Predictions of a model fitted to DFT for materials that may not exist (not simulated directly)

Crystal, Space group, System, Functional, Remark, Result
Cl9 Sb2 Tl3, "P2₁/c, monoclinic", vacancy on the Cl sublattice (V_{Cl}), ML-HSE, further charges may be stable, (0/1-) level relative to the valence band maximum 2.4 eV
strontium palladium gold arsenide (Sr₂PdAuAs₂), "P6̄m2, hexagonal", -, ML-r²SCAN, -, estimated VBM–CBM gap 0.0 eV
amorphous Si₀.₈₇Al₀.₀₉B₀.₀₄O₀.₆₁₃N₀.₈₈₂, -, -, ML-r²SCAN, a learned potential made the glass, static dielectric constant 6.9
amorphous Sb₂₅Ge₈Se₄₆Te₂₁, -, -, ML-r²SCAN, a learned potential made the glass, static dielectric constant 24
amorphous Al₀.₇₈Si₀.₂₂O₁.₂₅₂N₀.₂₃₉, -, -, ML-r2SCAN with HSE06's shift, a learned potential made the glass; this method failed a lab check, estimated Tauc band gap 5.3 eV
Sr2GeO3, P21/c, (011) surface, ML-r²SCAN, -, IP 4.0 eV
amorphous Ti62Co23B15, -, -, ML-r²SCAN, a learned potential made the glass; the modulus is about 15% above a fully relaxed glass's, Young's modulus (Y) 127 GPa
Ga₂Bi₅ intermetallic, "I4/m, tetragonal", -, ML-HSE, -, estimated VBM–CBM gap 0.0 eV
Sr2Zn8Pd5Au2, P4/mmm, -, ML-r²SCAN, -, modulus of rigidity 26 GPa
amorphous Ge17La70As13, -, -, ML-r2SCAN with HSE06's shift, a learned potential made the glass; this method failed a lab check, estimated Tauc band gap 2.2 eV
inverse spinel CuCo₂O₄, "Imma, orthorhombic", -, ML-r²SCAN, -, estimated VBM–CBM gap 0.2 eV
Li₃Al₂ intermetallic, "R3̄m, rhombohedral", -, ML-r²SCAN, -, electrical resistivity at 300 K 10 μΩ·cm